Estimates from a network trained on simulations (not simulated directly):

AcNb8In7O32 in P1, neutral In vacancy, In-rich
functional: ML-r2SCAN
defect formation enthalpy ΔHf: 8.40 eV

Li2 O3 Zr1 in No. 62, neutral O vacancy, at the O-rich extreme
functional: ML-r2SCAN
defect formation enthalpy ΔHf: 6.90 eV

perovskite GdScO₃, neutral O vacancy, at the O-rich extreme
functional: ML-r2SCAN
defect formation enthalpy ΔHf: 6.98 eV

Sr6Se5 in C2/m, neutral Sr vacancy, Sr-rich
functional: ML-r2SCAN+rVV10
defect formation enthalpy ΔHf: 1.44 eV

As1 Rb1 S3 in No. 4, neutral S vacancy, at the S-rich extreme
functional: ML-r2SCAN
defect formation enthalpy ΔHf: 0.47 eV

C2 Si3 in No. 52, neutral Si vacancy, at the Si-rich extreme
functional: ML-r2SCAN
defect formation enthalpy ΔHf: 3.13 eV

C2 Hf1 Zr3 in No. 187, neutral Zr vacancy, at the Zr-rich extreme
functional: ML-r2SCAN
defect formation enthalpy ΔHf: 4.47 eV

K1 O4 Rb1 Sb2 in No. 5, neutral Rb vacancy, at the Rb-rich extreme
functional: ML-r2SCAN
defect formation enthalpy ΔHf: 4.07 eV

Mo3 O12 Tl2 in No. 60, neutral O vacancy, at the O-rich extreme
functional: ML-r2SCAN
defect formation enthalpy ΔHf: 2.16 eV

Pa3 Si1 Te6 in No. 62, neutral Te vacancy, at the Te-rich extreme
functional: ML-r2SCAN+rVV10
defect formation enthalpy ΔHf: 2.75 eV

B1 Li2 in No. 160, neutral B vacancy, at the B-rich extreme
functional: ML-r2SCAN
defect formation enthalpy ΔHf: 1.76 eV

Bi1 Ge1 Te4 in No. 36, neutral Te vacancy, at the Te-rich extreme
functional: ML-r2SCAN+D4
defect formation enthalpy ΔHf: 0.46 eV

BiTaO4 in P-1, neutral Ta vacancy, Ta-rich
functional: ML-r2SCAN
defect formation enthalpy ΔHf: 14.60 eV

S1 Zn1 in No. 186, neutral Zn vacancy, at the Zn-rich extreme
functional: ML-r2SCAN+rVV10
defect formation enthalpy ΔHf: 4.65 eV

Rh5InSi in P4/mmm, neutral Si vacancy, Si-rich
functional: ML-r2SCAN
defect formation enthalpy ΔHf: 4.09 eV

S1 Sc1 Ti2 in No. 194, neutral Sc vacancy, at the Sc-rich extreme
functional: ML-r2SCAN
defect formation enthalpy ΔHf: 2.58 eV